Estimated by a model fitted to DFT

4H-SiC in P63mc, Ti_C substitutional defect as a nearest neighbour of the P-on-Si substitution / ML-predicted HSE06 (remark: shallow levels aren't counted) / transition level above valence band (+1/0) 2.46 eV
HfO2 in Pca21, mobile interstitial Pd in charge state +1, polar orthorhombic / ML-r2SCAN / migration barrier 1.58 eV
α-Al2O3, 1NN complex of a single W atom replacing Al with substitutional P on the O site / estimated HSE06 / binding energy (positive if they attract) (P_O(+1) + W_Al(+2) → P_O–W_Al(+3)) 0.99 eV